copper scandium oxide (CuScO$_3$) [P4/mbm] | ML-r2SCAN+U | magnetisation 0.001 T
Cd$_3$Ga$_3$O$_{14}$SbSi$_2$ [P321] | ML-r2SCAN meta-GGA | reflectance below the gap 0.091